Read every value below as a machine-learned estimate of what the stated method would give, not as a calculation or measurement. Some random noise has been added.

According to surrogate r2SCAN, the bulk-to-interface transfer energy (dopant energy at the best interface site minus that in the semiconductor) for an extra Mn atom between lattice sites at the junction of amorphous Al2O3 and Si3Ge(001) (remark: an idealized interface; a learned potential made the glass) equals -0.10 eV.
We report the surrogate r2SCAN segregation energy (negative when the best interface site is more stable than a site inside the semiconductor) for a single Ni interstitial at the interface of SiGe(001) with an overlayer of LaCu2 (remark: an idealized interface) as -1.5 eV.
Q: What is the surrogate r2SCAN separation energy per unit area (after relaxation, impurity kept on the side that minimizes the energy) for monazite-type LaPO4(010) covered first with a sheet density of 1.3e15 C atoms per cm² and then with Rh(001) (remark: not checked against measurements)? A: 0.18 J/m2.
Our surrogate HSE06 estimate of the total cluster binding energy for the TeP2V complex in Ge (Fd-3m) (remark: all defects neutral) is about 5.26 eV.
The entry for substitutional Si on the Se site next to the Na adatom in monolayer WSe2 records the surrogate HSE06 neutral binding energy (referenced to the two isolated neutral defects, positive if pairing is favoured) as about 2.2 eV.
The interfacial work of separation (both surfaces relaxed, impurity retained by the one that binds it more strongly) for the Ni(001)-on-corundum-type Al2O3(11-20) interface carrying 2.8 H atoms per square nanometre (remark: this method failed a lab check: a work of adhesion's change between two substrates), according to surrogate r2SCAN+rVV10, is 1.71 J/m2.
Question: For the Mo(110)/Co-ended CoSi(111) (FeSi structure) junction incorporating an amount of S equivalent to 0.86 ML (remark: this method has passed no lab check, and failed one on pairs that react), what is the relaxed separation energy per unit area in surrogate r2SCAN+rVV10? Answer: 1.4 J/m2.
[surrogate HSE06] The binding energy (energy released when two neutral defects form a neutral pair) for one Be atom in place of a host Al atom paired with the C_Al substitutional defect at nearest-neighbour distance in Al2O3 (R-3c) is about 6.20 eV.
Entry for Fe on the Ge sublattice and one Sr atom in place of a host Si atom on neighbouring sites in SiGe: surrogate HSE06 complex binding energy (sum of the two neutral formation energies minus that of the neutral pair) = 1.8 eV.
Using surrogate HSE06, we find that the binding energy (neutral pair relative to its separate neutral parts, positive if bound) for the first-neighbour pair formed by a single Cr interstitial and one B atom in an interstitial position in zinc-blende ZnSe is about 3.2 eV.
Based on surrogate HSE06, the defect binding energy (pair and separate parts all uncharged, positive means bound) for Sb at a site normally held by O in the first coordination shell of the P_O substitutional defect in anatase TiO2 is estimated at 1.26 eV.
Note that the surrogate r2SCAN+rVV10 relaxed work of separation (impurity left on the energetically preferred surface) for Mo(110) on Ti-ended PbTiO3(100) (tetragonal perovskite structure) with S impurities at 1.2e15 cm⁻² between them (remark: this method failed a lab check: a work of adhesion's change between two substrates) is about 0.6 J/m².
Going by surrogate r2SCAN+rVV10, the relaxed separation energy per unit area for the interface between CuPd(110) and Mo2N(001) (anti-anatase structure) containing Mg at 8.3 atoms per nm² (remark: this method has passed no lab check, and failed one on pairs that react) should be 2.8 J/m².
With surrogate HSE06, the binding energy of the added interstitial for a cluster of three B substituted next to a vacancy in Si after capturing an extra Sc atom between lattice sites (remark: all defects neutral) is 4.4 eV.
